Surrogate-model predictions for materials that may not exist:

When Li6TaNbS8 (Pccm, orthorhombic) is calculated with ML-r2SCAN+rVV10, the cv at 298 K is 0.63 J g⁻¹ K⁻¹.